Approximate values from a learned model for known or invented materials (not first-principles results):

When the (010) surface of KLa2NbO6 in C2/m is calculated with ML-DFT (r2SCAN), the ionization energy is 4.6 eV.

We ran ML-hybrid DFT (HSE06) on the (010) surface of ordered In₀.₇₅Sc₀.₂₅N in P2/c (from the bulk band edges) and found that its ionization energy is 5.0 eV.

We ran ML-hybrid DFT (HSE06) on the (100) surface of Zn₂SiS₂ in Pmn2₁ (from the bulk band edges) and found that its ionization energy is 5.6 eV.

When the (100) surface of CaSc₂O₄ in P2₁2₁2₁ is calculated with ML-DFT (PBEsol), the ionization energy is 4.6 eV.